Surrogate-model predictions

crystal & method & remark & result \\
\hline
Pm-3m VIr3(100) on Pnnm CrB4(101) & estimated r2SCAN+rVV10 & - & work of interfacial separation 5.5 J m⁻² \\
cubic K$_{2}$O(111)/cubic SiGe(110) stack & estimated r2SCAN+rVV10 & - & work of interfacial separation 0.5 J m⁻² \\
hexagonal C(0001)/cubic LaCd(100) stack & estimated r2SCAN+rVV10 & - & work of interfacial separation 1.1 J m⁻² \\
Fd-3m YRh2(111) on P4/nmm BiOBr(001) & estimated r2SCAN+rVV10 & this method failed a lab check: work of separation & work of interfacial separation 1.2 J m⁻² \\
fcc Au(111)/orthorhombic GdAlO$_{3}$(001) stack & estimated r2SCAN+rVV10 & this method failed a lab check: work of separation & work of interfacial separation 1 J m⁻² \\
orthorhombic MoO$_{3}$(100)/α-Li$_{3}$N(10-10) stack & estimated r2SCAN+rVV10 & - & work of interfacial separation 1.5 J m⁻² \\
orthorhombic Ir$_{3}$Si$_{4}$(100)/orthorhombic SrRuO$_{3}$(010) stack & estimated r2SCAN+rVV10 & - & work of interfacial separation 3.6 J m⁻² \\
L10 MnPt(110)/orthorhombic PtGe(001) stack & estimated r2SCAN+rVV10 & - & work of interfacial separation 2.8 J m⁻² \\
bcc Li(110)/hcp Os(10-11) stack & estimated r2SCAN+rVV10 & - & work of interfacial separation 3.1 J m⁻² \\
orthorhombic Ag$_{3}$Sn(001)/trigonal SnSe$_{2}$(0001) stack & estimated r2SCAN+rVV10 & this method failed a lab check: work of separation & work of interfacial separation 0.5 J m⁻² \\
hexagonal Cr$_{2}$AlC(0001)/hexagonal AuSn(0001) stack & estimated r2SCAN+rVV10 & - & work of interfacial separation 3.3 J m⁻² \\
tetragonal Mo$_{2}$B(211)/bcc Nb(110) stack & estimated r2SCAN+rVV10 & - & work of interfacial separation 5.3 J m⁻² \\
Pt(001) in contact with N-terminated Ta$_{2}$N(−12−11) (ε-Fe2N type) & estimated r2SCAN+rVV10 & this method has passed no lab check, and failed one on pairs that react & work of separation (WoS) 4.5 J m⁻² \\
C49 ZrSi$_{2}$(010)/tetragonal BaTe$_{2}$(100) stack & estimated r2SCAN+rVV10 & this method failed a lab check: work of separation & work of interfacial separation 1.7 J m⁻² \\
tetragonal AgInSe$_{2}$(110)/trigonal SrMg$_{2}$N$_{2}$(10-11) stack & estimated r2SCAN+rVV10 & - & work of interfacial separation 0.7 J m⁻² \\
orthorhombic Sr$_{2}$Nb$_{2}$O$_{7}$(010)/cubic KZnF$_{3}$(110) stack & estimated r2SCAN+rVV10 & - & work of interfacial separation 0.8 J m⁻² \\